Surrogate-model predictions

Q: What does surrogate HSE06 give for the nearest-neighbour pair of a single O vacancy and Sc substituting for Zn in InGaZnO4 [P2/m] (an ordered alloy) (remark: shallow levels aren't counted)?
A: The CBM-referenced depth of ε(+3/+1) is 0.75 eV.

Task: estimate the ML-HSE06 result for In on the Si sublattice directly beside Sn occupying one Si site in beta-Si3N4 [P63/m].
Answer: charge-conserving binding energy for In_Si(-1) + Sn_Si(-2) → In_Si–Sn_Si(-3) -0.81 eV